{"formula": "Pm-3m YPt3(100) on Fm-3m CaO(100)", "xc": "ML-r²SCAN+rVV10", "remark": "this method failed a lab check", "work of interfacial separation [J m-2]": 1.34}
{"formula": "I-42d ZnSnSb2(100) on Fm-3m Ir2P(100)", "xc": "ML-r²SCAN+rVV10", "remark": "this method failed a lab check", "work of interfacial separation [J m-2]": 3.06}